Surrogate-model predictions (not first-principles results)

Formula & Method & Remark & Mass density [g/cc] \\
\hline
Si23.2B16.1O41.3N19.4 glass & ML-r²SCAN+rVV10 & a learned potential made the glass & 2.24 \\
Si36.2Zr2.7O27.5N33.6 glass & ML-r²SCAN+rVV10 & a learned potential made the glass & 2.99 \\
amorphous Zr57Ca43 oxide & ML-r²SCAN+rVV10 & a learned potential made the glass & 4.43 \\
gallium-arsenic-sulfur glass (6 at.% Ga, 51 at.% As and 43 at.% S) & ML-r²SCAN+rVV10 & a learned potential made the glass & 3.65 \\
amorphous Ti83Ge17 oxide & ML-r²SCAN+rVV10 & a learned potential made the glass & 3.95 \\
zirconium-aluminum glass (81 at.% Zr and 19 at.% Al) & ML-r²SCAN & a learned potential made the glass & 5.99 \\
Zn-doped SiO2 glass (24 cation % Zn) & ML-r²SCAN+rVV10 & a learned potential made the glass & 2.71 \\
amorphous B74Si26 oxynitride with 23% N & ML-r²SCAN+rVV10 & a learned potential made the glass & 2.05 \\
gallium-germanium-arsenic-antimony glass (34 at.% Ga, 9 at.% Ge, 33 at.% As and 24 at.% Sb) & ML-r²SCAN+rVV10 & a learned potential made the glass & 5.50 \\
nickel-iridium-tantalum glass (45 at.% Ni, 39 at.% Ir and 16 at.% Ta) & ML-r²SCAN & a learned potential made the glass & 15.67 \\
B-Ge-Nb-O glass (cation ratio B:Ge:Nb = 62:21:17) & ML-r²SCAN+rVV10 & a learned potential made the glass & 2.83 \\
TaTe2Se glass & ML-r²SCAN+rVV10 & a learned potential made the glass & 6.70 \\
germanium-antimony-selenium glass (33 at.% Ge, 30 at.% Sb and 37 at.% Se) & ML-r²SCAN+rVV10 & a learned potential made the glass & 5.25 \\
W-Sn-Hf-O glass (cation ratio W:Sn:Hf = 63:21:16) & ML-r²SCAN+rVV10 & a learned potential made the glass & 6.05 \\
germanium-tellurium-sulfur glass (43 at.% Ge, 24 at.% Te and 33 at.% S) & ML-r²SCAN+rVV10 & a learned potential made the glass & 4.31 \\
indium-tellurium glass (8 at.% In and 92 at.% Te) & ML-r²SCAN+rVV10 & a learned potential made the glass & 5.79 \\